{"compound": "Ni6GaIr2O12", "space_group": "C2/m", "method": "ML-r²SCAN+U", "compression modulus [GPa]": 183}
{"compound": "melt-quenched amorphous Al0.7Zr0.23Hf0.07O1.65", "method": "ML-r²SCAN+rVV10", "remark": "a learned potential made the glass", "material density [g/cm3]": 4.38}
{"compound": "Li3Ca2CeSe6", "space_group": "C2/m", "method": "ML-r2SCAN meta-GGA", "remark": "without LO-TO splitting", "highest optical phonon frequency at Γ [1/cm]": 274}
{"compound": "interface of In0.5Al0.5As0.9375Sb0.0625 with Cd0.125Mg0.875S0.625Se0.375 on a (001) In0.625Ga0.375As substrate", "method": "ML-HSE06+SOC", "remark": "this method failed a lab check", "barrier height for electrons going from In0.5Al0.5As0.9375Sb0.0625 to Cd0.125Mg0.875S0.625Se0.375 [eV]": 0.39}
{"compound": "Y2BiTe4IrSe4", "space_group": "Pc", "method": "ML-r²SCAN and HSE06", "static dielectric constant κ": 26.4}
{"compound": "Cd4TeS3", "space_group": "R3m", "method": "ML-r²SCAN+rVV10", "hole eff. mass [mₑ]": 0.59}
{"compound": "YMo3S6", "space_group": "R3m", "method": "ML-r²SCAN+rVV10", "E_form [eV/atom]": -1.19}
{"compound": "amorphous SiO2/HfO2 with an oxide layer of 50% Mg and 50% Lu", "method": "ML-r2SCAN meta-GGA", "remark": "a learned potential made the glass; this method failed a lab check; the HfO2 is largely crystalline", "gate threshold voltage shift [V]": -0.283}
{"compound": "TeS3", "space_group": "R-3c", "system": "S vacancy", "method": "ML-r²SCAN with HSE06 band edges", "remark": "further charges may be stable", "donor level (+/0) above Ev [eV]": 0.48}
{"compound": "potassium stannate", "space_group": "P6_3/mmc", "method": "ML-HSE06 hybrid DFT", "optical dielectric constant": 3.15}
{"compound": "CdB2SiP4(102)", "space_group": "I-42m", "method": "ML-r²SCAN+rVV10", "ionization potential [eV]": 5.46}
{"compound": "ZrSnO4(100)", "space_group": "Cmmm", "system": "from the bulk band edges", "method": "ML-r2SCAN meta-GGA", "ionization potential [eV]": 7.89}
{"compound": "melt-quenched amorphous silicon strontium boron oxynitride (Si0.71Sr0.22B0.07O1.082N0.442)", "method": "ML-r²SCAN+rVV10", "remark": "a learned potential made the glass", "Young's modulus [GPa]": 85}
{"compound": "ZrTiO3", "space_group": "P1", "method": "ML-r²SCAN+U", "hole eff. mass [mₑ]": 7.0}
{"compound": "B1 NdSb(100) deposited on tetragonal HgCdTe2(112) [zincblende (110)]", "method": "ML-r²SCAN+rVV10", "remark": "this method failed a lab check", "work of separation W_sep [J/m2]": 0.62}
{"compound": "Ni(111) in contact with WO3(010)", "method": "ML-r²SCAN+rVV10 with HSE06 band edges", "Schottky barrier Φn [eV]": -0.02}
{"compound": "Ni2GaSi", "space_group": "P2_1/m", "method": "ML-r2SCAN meta-GGA", "compression modulus [GPa]": 165}
{"compound": "Mg16NS15", "space_group": "Fmm2", "method": "ML-HSE06 hybrid DFT", "estimated energy band gap [eV]": 1.74}
{"compound": "Gd2O2(SeO4)", "space_group": "C2/c", "method": "ML-r2SCAN meta-GGA", "E_form [eV/atom]": -2.56}
{"compound": "K2MgZn2Se4", "space_group": "C2/m", "method": "ML-r²SCAN+rVV10", "electron band mass [mₑ]": 0.250}
{"compound": "C24H32N2NiO10", "space_group": "P-1", "method": "ML-HSE06 hybrid DFT", "estimated energy band gap [eV]": 3.78}
{"compound": "interface of InxGa1−xAs (x = 0.3125) with Al0.5Ga0.5As0.625Sb0.375 on a (001) InP substrate", "method": "ML-HSE06+SOC", "remark": "this method failed a lab check", "barrier height for holes going from In0.3125Ga0.6875As to Al0.5Ga0.5As0.625Sb0.375 [eV]": -0.05}
{"compound": "Cu2B2SeS3", "space_group": "C2", "system": "N on Se's site", "method": "ML-r²SCAN with HSE06 band edges", "remark": "further charges may be stable", "acceptor level (0/-) above Ev [eV]": 0.10}
{"compound": "Mg3ClC3", "space_group": "Pc", "system": "at 300 kelvin", "method": "ML-r2SCAN meta-GGA", "lattice thermal conductivity κ_pure of isotopically pure material [W m-1 K-1]": 3.9}
{"compound": "Sc4GaAsTe2(001)", "space_group": "P2/m", "method": "ML-r2SCAN meta-GGA", "work function φ [eV]": 4.66}
{"compound": "Cu(001) in contact with α-silicon nitride-type Si3N4(10−10)", "method": "ML-r²SCAN+rVV10 with HSE06 band edges", "Schottky barrier Φn [eV]": 4.03}
{"compound": "amorphous Hf54La37Pb6Se3 oxide", "method": "ML-r²SCAN+rVV10", "remark": "a learned potential made the glass", "material density [g/cm3]": 7.96}
{"compound": "tetragonal CsAuCl3(001) deposited on hexagonal ZnO(0001)A", "method": "ML-r²SCAN+rVV10 with HSE06 band edges", "barrier height for holes going from CsAuCl3 to ZnO [eV]": 0.83}
{"compound": "LiZnGaSe3", "space_group": "I-42d", "method": "ML-r2SCAN meta-GGA", "electronic part of the relative permittivity at the r²SCAN level": 5.69}
{"compound": "In0.5Ga0.5As/In0.1875Al0.8125As0.25Sb0.75 on In0.875Al0.125As(001)", "method": "ML-HSE06+SOC", "remark": "this method failed a lab check", "barrier height for electrons going from In0.5Ga0.5As to In0.1875Al0.8125As0.25Sb0.75 [eV]": 1.19}
{"compound": "amorphous Ge17Ba6Se56Te21", "method": "ML-r2SCAN meta-GGA", "remark": "a learned potential made the glass", "static dielectric constant ε0": 13.5}
{"compound": "crystalline Ta3Pt on amorphous ZrO2, with 7 interfacial O atoms per nm²", "method": "ML-r2SCAN meta-GGA", "remark": "a learned potential made the glass", "work of separation W_sep without relaxation [J/m2]": 3.16}